Formula & Theory & Remark & Density ρ [g/cm3] \\
\hline
melt-quenched amorphous Si$_{0.81}$Ge$_{0.11}$B$_{0.08}$O$_x$ & ML-r2SCAN+rVV10 & a learned potential made the glass & 2.35 \\
melt-quenched amorphous hafnium lanthanum oxynitride (Hf$_{0.8}$La$_{0.2}$O$_{0.76}$N$_{0.76}$) & ML-r2SCAN+rVV10 & a learned potential made the glass & 9.13 \\
amorphous Sn51In21Al19W9 oxide & ML-r2SCAN+rVV10 & a learned potential made the glass & 6.24 \\
melt-quenched amorphous Se$_{0.41}$Te$_{0.41}$Ge$_{0.11}$Ga$_{0.07}$ & ML-r2SCAN+rVV10 & a learned potential made the glass & 4.97 \\
melt-quenched amorphous Si$_{0.77}$B$_{0.15}$Al$_{0.06}$Na$_{0.02}$O$_x$ & ML-r2SCAN+rVV10 & a learned potential made the glass & 2.17 \\
melt-quenched amorphous aluminum zirconium hafnium oxynitride (Al$_{0.59}$Zr$_{0.23}$Hf$_{0.18}$O$_{0.337}$N$_{0.912}$) & ML-r2SCAN+rVV10 & a learned potential made the glass & 5.27 \\
a-W$_{0.62}$Ni$_{0.33}$Pt$_{0.05}$ & ML-DFT (r2SCAN) & a learned potential made the glass & 16.39 \\
a-Y$_{0.77}$B$_{0.19}$La$_{0.04}$ & ML-DFT (r2SCAN) & a learned potential made the glass & 4.50 \\
melt-quenched amorphous Ca$_{0.66}$Zr$_{0.34}$O$_{1.34}$ & ML-r2SCAN+rVV10 & a learned potential made the glass & 3.82 \\
amorphous Co69Zr31 & ML-DFT (r2SCAN) & a learned potential made the glass & 8.03 \\
melt-quenched amorphous La$_{0.9}$Hf$_{0.07}$Zr$_{0.03}$O$_x$ & ML-r2SCAN+rVV10 & a learned potential made the glass & 6.42 \\
melt-quenched amorphous Si$_{0.96}$Zn$_{0.04}$O$_x$ & ML-r2SCAN+rVV10 & a learned potential made the glass & 2.27 \\
melt-quenched amorphous W$_{0.88}$Ge$_{0.12}$O$_x$ & ML-r2SCAN+rVV10 & a learned potential made the glass & 5.20 \\
amorphous Zn89Zr11 oxide & ML-r2SCAN+rVV10 & a learned potential made the glass & 5.53 \\
amorphous Zr48Ti48Mo4 oxide & ML-r2SCAN+rVV10 & a learned potential made the glass & 4.80 \\
melt-quenched amorphous barium zirconium oxynitride (Ba$_{0.84}$Zr$_{0.16}$O$_{1.059}$N$_{0.068}$) & ML-r2SCAN+rVV10 & a learned potential made the glass & 5.43 \\
amorphous Si68La19Hf13 oxynitride with 32% N & ML-r2SCAN+rVV10 & a learned potential made the glass & 4.43 \\
melt-quenched amorphous Se$_{0.62}$Ga$_{0.32}$Ag$_{0.06}$ & ML-r2SCAN+rVV10 & a learned potential made the glass & 4.95 \\
melt-quenched amorphous Fe$_{0.82}$Mg$_{0.08}$Te$_{0.06}$Si$_{0.04}$ & ML-DFT (r2SCAN) & a learned potential made the glass & 6.91 \\
melt-quenched amorphous Sn$_{0.45}$Ga$_{0.31}$Zn$_{0.24}$O$_{1.6}$ & ML-r2SCAN+rVV10 & a learned potential made the glass & 6.07 \\
a-Co$_{0.49}$Al$_{0.34}$P$_{0.17}$ & ML-DFT (r2SCAN) & a learned potential made the glass & 5.99 \\
melt-quenched amorphous hafnium strontium oxynitride (Hf$_{0.83}$Sr$_{0.17}$O$_{1.377}$N$_{0.302}$) & ML-r2SCAN+rVV10 & a learned potential made the glass & 8.70 \\
melt-quenched amorphous Si$_{0.55}$Al$_{0.25}$B$_{0.2}$O$_{1.78}$ & ML-r2SCAN+rVV10 & a learned potential made the glass & 2.25 \\
amorphous Fe84Co8Al8 & ML-DFT (r2SCAN) & a learned potential made the glass & 7.35 \\